# Values estimated by a neural network for real and hypothetical materials

fcc copper, dilute Sr solute; ML-r²SCAN; ΔH$_{sol}$ (elemental solute reference) 3.0 eV
calcium pyrophosphate (P-1); ML-r²SCAN; r2SCAN high-frequency relative permittivity 2.8
AgCd$_2$Al$_5$Te$_{10}$ (P1); ML-r²SCAN+rVV10; estimated band gap 1.9 eV
CaBe$_2$B$_6$O$_{12}$ (R3m); ML-r²SCAN+U; shear modulus 88 GPa
V$_2$Sn (Fddd), (010) surface plane; ML-r²SCAN; vacuum work function 4.4 eV
In$_4$Ga$_6$Te$_{15}$ (P4$_2$/mmc); ML-r²SCAN+rVV10; effective mass (holes) 1.0 m_0
BiHfIr4 (F-43m); ML-r²SCAN, quasi-harmonic to first order; mean linear thermal expansion coefficient at room temperature from r2SCAN 8 ppm/K
Y$_7$V$_8$TcO$_{32}$ (I-4); ML-r²SCAN; bulk modulus B$_0$ 147 GPa
Y$_3$GaO$_6$ (Cmc2$_1$), point defect $\mathrm{Rh_{Ga}}$, in the growth that favours it most; ML-r²SCAN with HSE06 band edges (remark: further charges may be stable); formation energy for E$_F$ in the middle of the band gap 1.3 eV
Nd$_2$ScSi$_2$ (P4/mbm), (100) surface plane; ML-r²SCAN; vacuum work function 3.3 eV
AsGaF6 (R-3); ML-r²SCAN; effective mass (holes) 2.0 m_0
Zr5Te8 (R-3m), (01-12) surface; ML-RPBE; ΔE_H (RPBE) -0.1 eV
AlSnSbO$_6$ (P4$_2$nm), neutral point defect $\mathrm{V_{O}}$, O-rich; ML-r²SCAN; formation energy E$_f$ 4.1 eV
SrCu$_2$BS$_4$ (I-42m); ML-r²SCAN; bulk modulus B$_0$ 79 GPa
Pnma Ca$_3$SiO(110) grown on F-43m AlAs(110); ML-r²SCAN+rVV10 (remark: this method failed a lab check); work of separation (WoS) 1.4 J/m2
Ta$_2$Se/ML Bi$_2$Se$_3$ contact; ML-r²SCAN+rVV10 with HSE06 band edges (remark: this method failed a lab check); barrier height Φ$_{Bn}$ -0.8 eV
Cs8Ga27Sb19 (R3); ML-r²SCAN+rVV10; m$_e$* 0.27 m_0
Pnma Cd2GeAs4(100) on Fd-3m Ge(110), fit 2; ML-r²SCAN+rVV10 with HSE06 band edges; valence band offset E$_v$(Cd$_2$GeAs$_4$) − E$_v$(Ge) -0.4 eV
Ta$_{16}$Ti$_3$VSi$_{12}$ (P3); ML-r²SCAN; bulk modulus B$_0$ 210 GPa
Sr$_6$MgAl (I4/mmm); ML-r²SCAN; bulk modulus B$_0$ 16 GPa
LiCr(PO$_4$)(OH) (P-1); ML-DD-r²SCANH; estimated band gap 6.0 eV
β-Al1.5Ga0.5O3/β-Al0.75Ga1.25O3 on β-Al0.25Ga1.75O3(001); an ML model of a dielectric-dependent hybrid + spin-orbit coupling (remark: this method failed a lab check); conduction band offset E$_c$(β-Al$_{0.75}$Ga$_{1.25}$O$_3$) − E$_c$(β-Al$_{1.5}$Ga$_{0.5}$O$_3$) -0.7 eV
Zn$_5$Ca$_{19}$O$_{32}$ (R3m); ML-r²SCAN+U; effective mass (holes) 7 m_0
RbCa$_4$P$_3$ (R-3m), (10-14) surface plane; ML-r²SCAN+rVV10; E$_{vac}$ − E$_{VBM}$ 3.2 eV